{"formula": "ScMgAu", "sg": "Pnma", "xc": "ML-r2SCAN", "shear modulus of elasticity [GPa]": 28}
{"formula": "Eu₃BiV₄O₁₆", "sg": "C222", "xc": "ML-HSE06", "εs": 18}
{"formula": "SnGe₃O₈", "sg": "Immm", "case": "aluminum on the tin site (Al_{Sn})", "xc": "ML-HSE06", "remark": "further charges may be stable", "ε(0/-) − Ev [eV]": 0.6}
{"formula": "Lu4In2O9", "sg": "P-3c1", "xc": "ML-HSE06", "optical dielectric constant": 3.8}
{"formula": "Pt₃S₄", "sg": "Fd3̄m", "case": "(3 3 1) face", "xc": "ML-r2SCAN", "adsorption energy E_ads of H at the r2SCAN level [eV]": -0.4}
{"formula": "Hg₀.₁₂₅Cd₀.₈₇₅S/In₀.₀₆₂₅Ga₀.₉₃₇₅As₀.₃₁₂₅Sb₀.₆₈₇₅ heterojunction, coherently strained to (001)-oriented In₀.₆₈₇₅Ga₀.₃₁₂₅P", "xc": "ML-HSE06 + spin-orbit coupling", "remark": "this method failed a lab check", "Ec(In₀.₀₆₂₅Ga₀.₉₃₇₅As₀.₃₁₂₅Sb₀.₆₈₇₅) - Ec(Hg₀.₁₂₅Cd₀.₈₇₅S) [eV]": 0.7}
{"formula": "gallium arsenide/Si₀.₁₂₅Ge₀.₇₅Sn₀.₁₂₅ heterojunction, coherently strained to (001)-oriented In₀.₆₂₅Al₀.₀₆₂₅Ga₀.₃₁₂₅As₀.₆₂₅P₀.₃₇₅", "xc": "ML-HSE06 + spin-orbit coupling", "remark": "this method failed a lab check", "Ev(GaAs) - Ev(Si₀.₁₂₅Ge₀.₇₅Sn₀.₁₂₅) [eV]": -0.4}
{"formula": "P6̄m2 tantalum nitride (101̄0)/P3̄m1 SrZn₂As₂(0001) junction", "xc": "ML-r2SCAN+rVV10", "remark": "this method failed a lab check", "work of interfacial separation [J m-2]": 0.7}
{"formula": "Mn₃Zr/amorphous alumina", "xc": "ML-r2SCAN", "remark": "a learned potential made the glass; this method failed a lab check", "effective work function of the metal on the dielectric [eV]": 3.7}
{"formula": "Ba", "sg": "P6₃/mmc", "case": "isolated La solute atom", "xc": "ML-r2SCAN", "solution energy referenced to the solute's elemental chemical potential [eV]": 0.5}
{"formula": "V₆C₅", "sg": "C2/m", "xc": "ML-r2SCAN", "shear modulus of elasticity [GPa]": 187}
{"formula": "Y₅Tl₂B₈", "sg": "R3̄m", "xc": "ML-r2SCAN+rVV10", "bulk elastic modulus [GPa]": 110}